Surrogate-model predictions

- monoclinic NbSb₂(101̄)/CsCl-type TmTl(100): ML-predicted r2SCAN+rVV10 work of separation W_sep 2.41 J m⁻²
- tetragonal ZrSiSe(001)/mullite-type Bi₂Al₄O₉(001): ML-predicted r2SCAN+rVV10 (remark: this method failed a lab check: work of separation) work of separation W_sep 0.28 J m⁻²
- trigonal HfTe₂(0001)/cubic V₃Sn(100): ML-predicted r2SCAN+rVV10 work of separation W_sep 1.28 J m⁻²
- tetragonal CuAu(110)/rhombohedral RbTmS₂(0001): ML-predicted r2SCAN+rVV10 (remark: this method failed a lab check: work of separation) work of separation W_sep 0.39 J m⁻²
- P-4m2 AlInAs2(112) [zincblende (110)] on Pnma Na2S5(110): ML-predicted r2SCAN+rVV10 work of separation W_sep 0.48 J m⁻²
- I4/mmm La2BiO2(101) on Fm-3m HfN(100): ML-predicted r2SCAN+rVV10 work of separation W_sep 1.49 J m⁻²
- cubic Ir(100)/orthorhombic BiInO₃(110): ML-predicted r2SCAN+rVV10 (remark: this method failed a lab check: work of separation) work of separation W_sep 1.45 J m⁻²
- hexagonal WN(0001)/tetragonal Mo₅Ge₃(101): ML-predicted r2SCAN+rVV10 work of separation W_sep 5.76 J m⁻²
- cubic SrHg(111)/hexagonal CuAlO₂(112̄0): ML-predicted r2SCAN+rVV10 (remark: this method failed a lab check: work of separation) work of separation W_sep 1.34 J m⁻²
- P4/mmm FeNi(100) on I-43d Cu15Si4(110): ML-predicted r2SCAN+rVV10 work of separation W_sep 3.74 J m⁻²
- Fm-3m Ag(110) on Fd-3m Ge(110): ML-predicted r2SCAN+rVV10 (remark: this method failed a lab check: work of separation) work of separation W_sep 1.64 J m⁻²
- P-62m Pt2Ge(10-10) on Pm-3m Ni3Si(100): ML-predicted r2SCAN+rVV10 work of separation W_sep 4.45 J m⁻²